Estimates for ideal, clean interfaces

ML-r2SCAN+rVV10 gives a WC(10-10)/LaPd3(110) stack a separation work of 3.42 J/m².
ML-r2SCAN+rVV10 gives a Ba3SnO(110)/SnWO4(010) stack (remark: this method failed a lab check: work of separation) a separation work of 1.35 J/m².
ML-r2SCAN+rVV10 predicts that P63/mmc Tl(10-10) on Im-3m Li(110) has a separation work of 1.18 J/m².
ML-r2SCAN+rVV10 predicts that Pm-3m LaSn3(110) on R-3c TeO3(01-12) (remark: this method failed a lab check: work of separation) has a separation work of 3.88 J/m².
ML-r2SCAN+rVV10 gives a ScAl3(111)/MoSe2(0001) stack (remark: this method failed a lab check: work of separation) a separation work of 0.61 J/m².
ML-r2SCAN+rVV10 predicts that an YH2(111)/Zr2Ni(110) stack has a separation work of 2.04 J/m².
ML-r2SCAN+rVV10 gives P63/mmc Ru(10-11) on R-3m RbTbSe2(10-14) (remark: this method failed a lab check: work of separation) a separation work of 1.58 J/m².
ML-r2SCAN+rVV10 predicts that a LaRhO3(001)/CdTe(110) stack has a separation work of 0.74 J/m².
ML-r2SCAN+rVV10 gives an In(110)/V3B4(110) stack a separation work of 2.24 J/m².
ML-r2SCAN+rVV10 predicts that a Ni2B(211)/MgTe2(100) stack (remark: this method failed a lab check: work of separation) has a separation work of 1.51 J/m².
ML-r2SCAN+rVV10 predicts that Pmn21 Cu2HgSiSe4(010) on Fm-3m SnTe(111) has a separation work of 0.32 J/m².
ML-r2SCAN+rVV10 predicts that a Ti2InN(0001)/V3Sn(100) stack has a separation work of 4.08 J/m².
ML-r2SCAN+rVV10 predicts that a NbP(101)/Pt5Se4(001) stack has a separation work of 1.8 J/m².
ML-r2SCAN+rVV10 gives the Tl(0001)/Ga2O3(010) (β-gallia structure) interface (remark: this method failed a lab check: a work of adhesion's change between two substrates) an ideal work of separation (W_sep) of 0.92 J/m².
ML-r2SCAN+rVV10 gives a Sm2O2Se(01-11)/Se(10-10) stack a separation work of 0.36 J/m².
ML-r2SCAN+rVV10 predicts that a PtSe2(0001)/Hf5Ge3(10-10) stack has a separation work of 2.28 J/m².
ML-r2SCAN+rVV10 predicts that a Nb2O5(100)/ZnSe(110) stack has a separation work of 0.45 J/m².
ML-r2SCAN+rVV10 predicts that the Bi(0001)/TiAl-terminated Ti3AlN(111) (antiperovskite type) interface (remark: this method has passed no lab check, and failed one on pairs that react) has an ideal work of separation (W_sep) of 1.38 J/m².
ML-r2SCAN+rVV10 predicts that a SrBiO3(011)/B6As(0001) stack has a separation work of 3.59 J/m².
ML-r2SCAN+rVV10 predicts that the Cu3Au(111)/Ti-terminated Ti5Si3(10−11) (Mn5Si3 type) interface (remark: this method has passed no lab check, and failed one on pairs that react) has an ideal work of separation (W_sep) of 3.3 J/m².
ML-r2SCAN+rVV10 gives a CaIn2P2(10-10)/WS2(0001) stack a separation work of 0.32 J/m².
ML-r2SCAN+rVV10 predicts that Fm-3m TiC(100) on R-3m KNdS2(10-14) (remark: this method failed a lab check: work of separation) has a separation work of 0.72 J/m².
ML-r2SCAN+rVV10 gives an YB2(11-20)/TiW(110) [bcc (110)] stack a separation work of 3.39 J/m².
ML-r2SCAN+rVV10 predicts that P-6m2 TaN(10-10) on C2/m CuAl(11-2) has a separation work of 2.08 J/m².